Properties predicted by machine learning (not simulated directly):

Within ML-r2SCAN+rVV10, NbI<sub>2</sub>Cl<sub>2</sub> [Immm] (temperature: 300 K) is found to have an isotopically pure κ<sub>ph</sub> of 2.0 W/m·K. Within ML-r2SCAN meta-GGA, BaPr<sub>2</sub>NiO<sub>5</sub> [P4/mbm] (temperature: 300 K) is found to have an isotopically pure κ<sub>ph</sub> of 2.7 W/m·K. AgCoPtF<sub>6</sub> [P-31c] (temperature: 300 K) was studied in ML-r2SCAN+U, where its isotopically pure κ<sub>ph</sub> equals 1.7 W/m·K. Au<sub>3</sub>Al(TeO<sub>6</sub>)(BO<sub>3</sub>)<sub>2</sub> [R3] (temperature: 300) was studied in ML-r2SCAN meta-GGA, where its isotopically pure average lattice thermal conductivity at room temperature (r2SCAN, BTE) equals 8 W/m·K. SrSb<sub>3</sub>O(PO<sub>4</sub>)<sub>3</sub> [P2<sub>1</sub>/m] (temperature: 300 K) was studied in ML-r2SCAN+U, where its isotopically pure κ<sub>ph</sub> equals 1.1 W/m·K. InGa<sub>31</sub>O<sub>48</sub> [P1] (temperature: 300) was studied in ML-r2SCAN meta-GGA, where its isotopically pure average lattice thermal conductivity at room temperature (r2SCAN, BTE) equals 11 W/m·K. InSbSe [Pnma] (temperature: 300) was studied in ML-r2SCAN meta-GGA, where its isotopically pure average lattice thermal conductivity at room temperature (r2SCAN, BTE) equals 4 W/m·K. Within ML-r2SCAN+rVV10, Sr<sub>2</sub>HgBe<sub>7</sub>Te<sub>10</sub> [P-4m2] (temperature: 300) is found to have an isotopically pure average lattice thermal conductivity at room temperature (r2SCAN, BTE) of 2.4 W/m·K.